Machine-learning estimates, not calculations

At the ML-estimated DFT-HSE06 level, a nearest-neighbor Be<sub>Si</sub>–Be<sub>i</sub> pair in diamond cubic Si shows a binding energy (positive if they attract) (Fermi level at the valence band's top) of 2.3 eV. At the ML-predicted DFT-HSE06 level, a nearest-neighbor Cl<sub>O</sub>–Mo<sub>Al</sub> pair in sapphire (Al<sub>2</sub>O<sub>3</sub>) shows a binding energy (positive if they attract) (Cl_O(+1) + Mo_Al(-1) → Cl_O–Mo_Al(0)) of 1.14 eV. At the surrogate DFT-HSE06 level, Cd on Al's site next to a vacancy of N in wurtzite AlN (P63mc) shows a binding energy (positive if they attract) (between neutral defects) of 5.23 eV. According to ML-DFT-HSE06, a nearest-neighbor Mo<sub>In</sub>–Zn<sub>Ga</sub> pair in CuAu-I ordered GaInAs<sub>2</sub> (ordered alloy) has a binding energy (positive if they attract) (Mo_In(+1) + Zn_Ga(-1) → Mo_In–Zn_Ga(0)) of 0.27 eV.